Properties predicted by machine learning for known or invented materials (not simulated directly).

With ML-r²SCAN+rVV10, we obtain for 2L-LiOH (remark: this method failed a lab check) a work of separation of 0.307 J/m².
Calculations on bilayer ZrBr with ML-r²SCAN+rVV10 (remark: this method failed a lab check) yield a work of separation of 0.277 J/m².
Calculations on bilayer CrO2F2 with ML-r²SCAN+rVV10 (remark: this method failed a lab check) yield a work of separation of 0.248 J/m².
With ML-r²SCAN+rVV10, we obtain for bilayer CdIn₂S₄ (space group 160) (remark: this method failed a lab check) a work of separation of 0.435 J/m².
With ML-r²SCAN+rVV10, we obtain for bilayer BiS2O5(OH) (remark: this method failed a lab check) a work of separation of 0.319 J/m².
Calculations on 2L-CuTeBr with ML-r²SCAN+rVV10 (remark: this method failed a lab check) yield a work of separation of 0.318 J/m².
With ML-r²SCAN+rVV10, we obtain for 2L-TaRuTe₄ (remark: this method failed a lab check) a work of separation of 0.365 J/m².
Calculations on 2L-SrB₂Se₆ with ML-r²SCAN+rVV10 (remark: this method failed a lab check) yield a work of separation of 0.353 J/m².
With ML-r²SCAN+rVV10, we obtain for 2L-GeCr₂Se₄ (remark: this method failed a lab check) a work of separation of 0.356 J/m².
Calculations on bilayer HfS2 with ML-r²SCAN+rVV10 (remark: this method failed a lab check) yield a work of separation of 0.273 J/m².
Calculations on 2L-Zr₅P₂Te₄ with ML-r²SCAN+rVV10 (remark: this method failed a lab check) yield a work of separation of 0.381 J/m².
Calculations on 2L-Hg₃AsSe₄I with ML-r²SCAN+rVV10 (remark: this method failed a lab check) yield a work of separation of 0.314 J/m².